Estimated by a model fitted to DFT

## P6/mmm ThNi2(10-10) on Fm-3m TaC(100)
ML-r2SCAN+rVV10 results
work of separation: 3.1 J/m²

## Fe (110)/N-terminated Ti₃AlN (111) (antiperovskite structure) interface
ML-r2SCAN+rVV10 results
remark: this method has passed no lab check, and failed one on pairs that react
work of separation: 4 J/m²

## cubic RuAl (100)/cubic SrCl₂ (111) stack
ML-r2SCAN+rVV10 results
remark: this method failed a lab check: work of separation
work of separation: 1 J/m²

## trigonal CaCd₂Sb₂ (0001)/cubic InSb (111)A stack
ML-r2SCAN+rVV10 results
work of separation: 0.8 J/m²

## orthorhombic V₂B₃ (010)/tetragonal Nb₅Te₄ (110) stack
ML-r2SCAN+rVV10 results
work of separation: 2.4 J/m²

## cubic YB₁₂ (110)/hexagonal MgTe (112̄0) stack
ML-r2SCAN+rVV10 results
remark: this method failed a lab check: work of separation
work of separation: 1.2 J/m²

## cubic ScAl₃ (111)/hexagonal TaSi₂ (0001) stack
ML-r2SCAN+rVV10 results
work of separation: 3.4 J/m²

## P63/mcm Mn5Ge3(10-10) on Pm-3n Nb3Pt(110)
ML-r2SCAN+rVV10 results
work of separation: 4.1 J/m²

## bcc Cs (111)/hexagonal TaS₂ (0001) stack
ML-r2SCAN+rVV10 results
work of separation: 1.4 J/m²

## orthorhombic BaZnOS (010)/cubic SrTiO₃ (100) stack
ML-r2SCAN+rVV10 results
work of separation: 0.5 J/m²

## cubic ZrIr₃ (100)/hexagonal Ru (101̄1) stack
ML-r2SCAN+rVV10 results
work of separation: 5.7 J/m²

## L12 Ni₃Si (111)/orthorhombic YSi (010) stack
ML-r2SCAN+rVV10 results
work of separation: 2.8 J/m²

## bcc W (111)/B20 PdGa (111) stack
ML-r2SCAN+rVV10 results
work of separation: 4.3 J/m²

## C2/m Ni3Sn4(100) on Cmc21 Ca3Ti2O7(100)
ML-r2SCAN+rVV10 results
remark: this method failed a lab check: work of separation
work of separation: 1.5 J/m²

## cubic GeTe (100)/tetragonal Ag₂BaGeS₄ (001) stack
ML-r2SCAN+rVV10 results
work of separation: 0.4 J/m²

## P63/mmc Ta4AlC3(0001) on Im-3m W(100)
ML-r2SCAN+rVV10 results
work of separation: 5.3 J/m²